Q: What does ML-r2SCAN give for monoclinic MgOP [C2/m, No. 12]?
A: The predicted hydrostatic deformation potential of the gap (dE_g/dlnV) is -0.2 eV.

Q: What does ML-r²SCAN+rVV10 give for tetragonal Ca<sub>4</sub>Sb<sub>2</sub>Te [I-42d, No. 122]?
A: The predicted hydrostatic deformation potential of the gap (dE_g/dlnV) is 1.6 eV.

Q: What does ML-r2SCAN give for monoclinic Ra<sub>2</sub>SiBi<sub>2</sub>PtS<sub>8</sub> [C2/m, No. 12]?
A: The predicted hydrostatic deformation potential of the gap (dE_g/dlnV) is 2.0 eV.

Q: What does ML-r²SCAN+U give for rhombohedral Li<sub>2</sub>NiO<sub>2</sub> [R-3m, No. 166]?
A: The predicted hydrostatic deformation potential of the gap (dE_g/dlnV) is -1.2 eV.